According to ML-r²SCAN with HSE06 band edges, NbRh3 on Ga2AsP(110) (remark: this method failed a lab check) has a Schottky barrier height for electrons of 1.0 eV. According to ML-r²SCAN with HSE06 band edges, the LaSi/diamond (110) metal-semiconductor junction (remark: this method failed a lab check) has a Schottky barrier height for electrons of 4.1 eV. According to ML-r²SCAN with HSE06 band edges, PdCu on diamond(001) (remark: this method failed a lab check) has a Schottky barrier height for electrons of 4.3 eV. At the ML-r²SCAN with HSE06 band edges level, the Pt7Cu/Si (100) metal-semiconductor junction (remark: this method failed a lab check) shows a Schottky barrier height for electrons of 0.6 eV. At the ML-r²SCAN with HSE06 band edges level, the LaRh3/Ga2AsP (001) metal-semiconductor junction (remark: this method failed a lab check) shows a Schottky barrier height for electrons of 1.0 eV. At the ML-r²SCAN with HSE06 band edges level, the Ta2Co/AlGaN2 (0001) metal-semiconductor junction (remark: this method failed a lab check) shows a Schottky barrier height for electrons of 1.1 eV. According to ML-r²SCAN with HSE06 band edges, PdSn3 on β-Ga2O3(010) (remark: this method failed a lab check) has a Schottky barrier height for electrons of 0.9 eV. At the ML-r²SCAN with HSE06 band edges level, the NiGe/GaN (0001) metal-semiconductor junction (remark: this method failed a lab check) shows a Schottky barrier height for electrons of 1.2 eV. According to ML-r²SCAN with HSE06 band edges, the VP/β-Ga2O3 (-201) metal-semiconductor junction (remark: this method failed a lab check) has a Schottky barrier height for electrons of 0.1 eV. According to ML-r²SCAN with HSE06 band edges, the SrGe/ZnTe (001) metal-semiconductor junction (remark: this method failed a lab check) has a Schottky barrier height for electrons of 0.6 eV. According to ML-r²SCAN with HSE06 band edges, ScB2 on AlSb(001) (remark: this method failed a lab check) has a Schottky barrier height for electrons of 0.9 eV. According to ML-r²SCAN with HSE06 band edges, the NbCr2/Ge (110) metal-semiconductor junction (remark: this method failed a lab check) has a Schottky barrier height for electrons of 0.5 eV. According to ML-r²SCAN with HSE06 band edges, the NiAs/AlGaN2 (000-1) metal-semiconductor junction (remark: this method failed a lab check) has a Schottky barrier height for electrons of 2.3 eV. At the ML-r²SCAN with HSE06 band edges level, the Ni2In3/Ge (100) metal-semiconductor junction (remark: this method failed a lab check) shows a Schottky barrier height for electrons of 0.6 eV. At the ML-r²SCAN with HSE06 band edges level, the Mo2B/Ge (111) metal-semiconductor junction (remark: this method failed a lab check) shows a Schottky barrier height for electrons of 0.6 eV. At the ML-r²SCAN with HSE06 band edges level, the NbRh3/4H-SiC (000-1) metal-semiconductor junction (remark: this method failed a lab check) shows a Schottky barrier height for electrons of 1.2 eV.